Fe₀.₅Co₀.₀₉W₀.₀₇P₀.₃₄ glass by ML-r2SCAN meta-GGA (remark: a learned potential made the glass) -> density 7.8 g/cm³
Pb₀.₇₇La₀.₂₃O₁.₁₁₅ glass by ML-r2SCAN+rVV10 (remark: a learned potential made the glass) -> density 7.6 g/cm³
amorphous Ba41In36Fe23 oxide by ML-r2SCAN+rVV10 (remark: a learned potential made the glass) -> density 5.8 g/cm³
Ta₀.₅₆Si₀.₃₂Al₀.₁₂O₂.₂₂ glass by ML-r2SCAN+rVV10 (remark: a learned potential made the glass) -> density 5.4 g/cm³
Y₀.₇₄W₀.₂₆O₁.₈₉ glass by ML-r2SCAN+rVV10 (remark: a learned potential made the glass) -> density 5.8 g/cm³
amorphous W46Cu47Pt7 by ML-r2SCAN meta-GGA (remark: a learned potential made the glass) -> density 15.1 g/cm³
amorphous La66Al28Ti6 oxide by ML-r2SCAN+rVV10 (remark: a learned potential made the glass) -> density 5.5 g/cm³
Sn₀.₄₉Ga₀.₃₄Al₀.₁₇O₁.₇₄₅ glass by ML-r2SCAN+rVV10 (remark: a learned potential made the glass) -> density 5.8 g/cm³
amorphous Te63Si33Al4 oxide by ML-r2SCAN+rVV10 (remark: a learned potential made the glass) -> density 4.6 g/cm³
Zn₀.₇₂Ti₀.₂Y₀.₀₈O₁.₂₄ glass by ML-r2SCAN+rVV10 (remark: a learned potential made the glass) -> density 5.2 g/cm³
CaSiAlOxNy glass (Ca:Si:Al = 36:35:29, O:N = 74:26) by ML-r2SCAN+rVV10 (remark: a learned potential made the glass) -> density 2.9 g/cm³
Sn₀.₆₉P₀.₃₁O₂.₁₅₅ glass by ML-r2SCAN+rVV10 (remark: a learned potential made the glass) -> density 5.1 g/cm³
amorphous B47Si26La22Zn5 oxide by ML-r2SCAN+rVV10 (remark: a learned potential made the glass) -> density 3.5 g/cm³
ZrAlBaOxNy glass (Zr:Al:Ba = 68:16:16, O:N = 51:49) by ML-r2SCAN+rVV10 (remark: a learned potential made the glass) -> density 5.2 g/cm³
amorphous Si71Mg21P8 oxide by ML-r2SCAN+rVV10 (remark: a learned potential made the glass) -> density 2.4 g/cm³
amorphous In69Sb19W12 oxide by ML-r2SCAN+rVV10 (remark: a learned potential made the glass) -> density 6.8 g/cm³